Crystal & Space group & Functional & Result \\
\hline
Y$_{2}$Ce$_{2}$O$_{7}$ & C2 & ML-r²SCAN & α$_{V}$/3 at room temperature 9 10⁻⁶/K \\
SrCa$_{3}$Mo$_{3}$O$_{10}$ & Fm$\bar{3}$m & ML-r2SCAN+U & α$_{V}$/3 at room temperature 8 10⁻⁶/K \\
As4Pd7Pt & P4/mmm & ML-r²SCAN & α$_{V}$/3 at room temperature 13 10⁻⁶/K \\
ScUTa2C4 & R-3m & ML-r2SCAN, quasi-harmonic to first order & mean linear thermal expansion coefficient at room temperature from r2SCAN 6 10⁻⁶/K \\
NbCrC2 & R-3m & ML-r2SCAN, quasi-harmonic to first order & mean linear thermal expansion coefficient at room temperature from r2SCAN 6 10⁻⁶/K \\
ScNi$_{3}$Ge$_{2}$ & C2/m & ML-r2SCAN, quasi-harmonic to first order & mean linear thermal expansion coefficient at room temperature from r2SCAN 12 10⁻⁶/K \\
hexagonal dipalladium silicide & - & ML-r2SCAN, quasi-harmonic to first order & mean linear thermal expansion coefficient at room temperature from r2SCAN 13 10⁻⁶/K \\
BaZnF$_{4}$ (barium zinc fluoride) & P4/mmm & ML-r2SCAN, quasi-harmonic to first order & mean linear thermal expansion coefficient at room temperature from r2SCAN 18 10⁻⁶/K \\
AcC2 & I4/mmm & ML-r2SCAN, quasi-harmonic to first order & mean linear thermal expansion coefficient at room temperature from r2SCAN 10 10⁻⁶/K \\
ordered Ba$_{0.5}$Sr$_{0.5}$Ir$_{4}$S$_{4}$O$_{4}$ & P31m & ML-r²SCAN & α$_{V}$/3 at room temperature 7 10⁻⁶/K \\
Ca$_{2}$SiO$_{4}$ (calcium orthosilicate) & I4$_{1}$/amd & ML-r2SCAN+U & α$_{V}$/3 at room temperature 9 10⁻⁶/K \\
FeTa$_{35}$N$_{18}$ & Cm & ML-r2SCAN, quasi-harmonic to first order & mean linear thermal expansion coefficient at room temperature from r2SCAN 5 10⁻⁶/K \\
Mg$_{8}$Pt$_{2}$Ge & Immm & ML-r2SCAN, quasi-harmonic to first order & mean linear thermal expansion coefficient at room temperature from r2SCAN 16 10⁻⁶/K \\
Ti6Co2C3F & C2/m & ML-r2SCAN, quasi-harmonic to first order & mean linear thermal expansion coefficient at room temperature from r2SCAN 8 10⁻⁶/K \\
YScRh$_{2}$Ga$_{4}$ & Amm2 & ML-r²SCAN & α$_{V}$/3 at room temperature 12 10⁻⁶/K \\
InO (indium(II) oxide) & R3m & ML-r2SCAN+rVV10 & α$_{V}$/3 at room temperature 6 10⁻⁶/K \\
MgCdTe2 & P3m1 & ML-r2SCAN+rVV10 & α$_{V}$/3 at room temperature 5 10⁻⁶/K \\
Lu$_{3}$Mg$_{8}$Al$_{2}$Sb$_{4}$Au$_{4}$ & P$\bar{3}$m1 & ML-r2SCAN, quasi-harmonic to first order & mean linear thermal expansion coefficient at room temperature from r2SCAN 15 10⁻⁶/K \\
MoPd$_{2}$ & Immm & ML-r²SCAN & α$_{V}$/3 at room temperature 9 10⁻⁶/K \\
MoIrP & Pnma & ML-r2SCAN, quasi-harmonic to first order & mean linear thermal expansion coefficient at room temperature from r2SCAN 6 10⁻⁶/K \\
MgSnO$_{3}$ (magnesium metastannate) & R$\bar{3}$ & ML-r2SCAN, quasi-harmonic to first order & mean linear thermal expansion coefficient at room temperature from r2SCAN 7 10⁻⁶/K \\
Y$_{6}$Cd$_{23}$ & Fm$\bar{3}$m & ML-r2SCAN, quasi-harmonic to first order & mean linear thermal expansion coefficient at room temperature from r2SCAN 19 10⁻⁶/K \\
La$_{3}$CuBi$_{6}$Pd$_{8}$ & P2$_{1}$/m & ML-r²SCAN & α$_{V}$/3 at room temperature 15 10⁻⁶/K \\
Fe$_{2}$Ni$_{2}$Ir & Pmmn & ML-r2SCAN, quasi-harmonic to first order & mean linear thermal expansion coefficient at room temperature from r2SCAN 10 10⁻⁶/K \\